Surrogate-model predictions

## film of Ti2GaN(0001) on CaWO4(101)
surrogate r2SCAN+rVV10 results
remark: this method failed a lab check: work of separation
separation work: 1.55 J/m²

## film of PtSb(10-10) on Hf2Si(211)
surrogate r2SCAN+rVV10 results
separation work: 2.53 J/m²

## film of AgLaOS(102) on AgCuS(010)
surrogate r2SCAN+rVV10 results
separation work: 0.56 J/m²

## film of ScB2(10-11) on VNi3(101)
surrogate r2SCAN+rVV10 results
separation work: 4.52 J/m²

## Sr(001) on HfO2(210) (polar orthorhombic hafnia structure)
surrogate r2SCAN+rVV10 results
remark: this method failed a lab check: a work of adhesion's change between two substrates
ideal work of separation (W_sep): 1.39 J/m²

## film of AlB2-type YSi2(10-11) on Pt2Ge3(100)
surrogate r2SCAN+rVV10 results
separation work: 2.31 J/m²

## Pm-3m MgAu(100) on Cmcm FeAl6(001)
surrogate r2SCAN+rVV10 results
separation work: 2.48 J/m²

## film of Zr2Ni(101) on SnSe(010) (Cmcm)
surrogate r2SCAN+rVV10 results
remark: this method failed a lab check: work of separation
separation work: 2.1 J/m²

## film of DyH2(110) on Pd7Se4(010)
surrogate r2SCAN+rVV10 results
separation work: 2.66 J/m²

## film of Nb3Sn(110) on CoSi2(110)
surrogate r2SCAN+rVV10 results
separation work: 4.33 J/m²

## film of CaS(100) on NdScO3(101)
surrogate r2SCAN+rVV10 results
separation work: 1.28 J/m²

## film of YbPd(110) on Ni3C(01-12)
surrogate r2SCAN+rVV10 results
separation work: 3.11 J/m²

## P63/mmc NiAs(10-11) on Fm-3m Au(100)
surrogate r2SCAN+rVV10 results
separation work: 2.22 J/m²

## I4/mcm Mo5Si3(100) on Pnma Nb2C(100)
surrogate r2SCAN+rVV10 results
separation work: 4.14 J/m²

## film of Ta(110) on Pt-terminated PtCoO2(0001)
surrogate r2SCAN+rVV10 results
remark: this method has passed no lab check, and failed one on pairs that react
ideal work of separation (W_sep): 7.09 J/m²

## Pm-3m TiTc(100) on I4/mmm TiAl3(001)
surrogate r2SCAN+rVV10 results
separation work: 4.6 J/m²